Surrogate-model predictions

At the estimated r2SCAN+rVV10 level, the interface between Pt(001) and δ-MoN-structured MoN(0001) (remark: this method has passed no lab check, and failed one on pairs that react) shows an interfacial work of separation of 3.16 J/m².
According to estimated r2SCAN+rVV10, a fcc Cu(110)/hexagonal Be(0001) junction has an interfacial work of separation of 3.15 J/m².
At the estimated r2SCAN+rVV10 level, a cubic Co2MnGa(110)/orthorhombic PbZrO3(100) junction (remark: this method failed a lab check: work of separation) shows an interfacial work of separation of 1.26 J/m².
At the estimated r2SCAN+rVV10 level, a hexagonal ZnO(10-10)/cubic ZnS(100) junction shows an interfacial work of separation of 1.17 J/m².
At the estimated r2SCAN+rVV10 level, a cubic CoSi2(111)/fcc Pt(100) junction shows an interfacial work of separation of 4.5 J/m².
At the estimated r2SCAN+rVV10 level, a cubic RhSi(110)/δ-ZnCl2(010) junction (remark: this method failed a lab check: work of separation) shows an interfacial work of separation of 0.61 J/m².
At the estimated r2SCAN+rVV10 level, an orthorhombic CaNb2O4(100)/orthorhombic PdSe2(001) junction shows an interfacial work of separation of 1.24 J/m².
At the estimated r2SCAN+rVV10 level, a rhombohedral NiS(11-20)/rhombohedral Bi(0001) junction shows an interfacial work of separation of 0.51 J/m².
According to estimated r2SCAN+rVV10, Fm-3m K2S(111) on P63mc CdSe(0001)A has an interfacial work of separation of 0.43 J/m².
At the estimated r2SCAN+rVV10 level, P21/m HfTe3(001) on Fm-3m TiN(100) shows an interfacial work of separation of 1.17 J/m².
At the estimated r2SCAN+rVV10 level, I4/mmm TiGa3(112) on P4/mmm TaRu(111) shows an interfacial work of separation of 3.85 J/m².
According to estimated r2SCAN+rVV10, P63/mmc Tm(10-11) on Fm-3m Al(100) has an interfacial work of separation of 2.67 J/m².